Estimates, from a fitted model

# ML-estimated bandgap [electron volts]; ML-estimated total thermal conductivity [W/(m K)]; ML-estimated formation enthalpy [eV/atom]
RbBiTe2 0.58, 0.68, -0.61
N2S4 2.61, 4.60, 0.40
Mg0.01Cd0.99Se 1.80, 5.6, -0.74
Ca2NCl 3.05, 4.79, -1.81
PrB2.8Bi0.2O6 4.67, 2.85, -2.95
Li0.98PZnAg0.02S4 3.25, 2.23, -0.82
Al4H2S2O3 4.38, 5.9, -1.94
La0.97Nb0.03BAs2O8 5.29, 3.77, -2.32
Al0.3Ga1.7HgSe4 2.04, 1.09, -0.65
Rb2La2Ge3O10 4.85, 1.80, -2.61
AsClO2 4.19, 4.28, -1.09
Zn2In2Se5 1.98, 2.01, -0.69
FeKO4 2.01, 2.18, -1.12
CdNdIO2 3.43, 1.93, -2.35
Ho2O2C0.99Pb0.01N2 4.57, 5.00, -2.37
Ba2V2NiO8 2.37, 2.17, -2.67
Al1.2Sb0.8Te0.03 1.10, 9.7, -0.17
Na2Al2SiO6 6.28, 3.09, -3.04
Ca3Zn3Sn2WO13 3.73, 1.69, -2.40
TbRu0.75Cr0.25O3 0.73, 2.88, -2.65
KY3Te2Mo2O13 3.14, 1.66, -2.53
Cs2Ga2SiSe6 [Cc] 2.78, 0.63, -1.06
Ba3Sb1.4Nb0.6MgO9 3.82, 2.50, -2.83
Zn0.82Cd0.18Se 2.40, 3.83, -0.83
K3Al3Ge7Se20 2.40, 0.72, -0.72
Ca0.82Sr0.18TiGeO5 3.55, 2.63, -2.88
Cd0.88Mo0.12S 2.35, 2.74, -0.72
Ho3AgSiS6.97Se0.03 2.62, 0.92, -1.71
CuAuCl4 1.61, 1.28, -0.53
BiK0.7Cs0.3S2 1.31, 0.68, -0.81
LiFe3P3O12 2.49, 4.26, -2.25
CsYCuSe3 1.46, 0.90, -1.46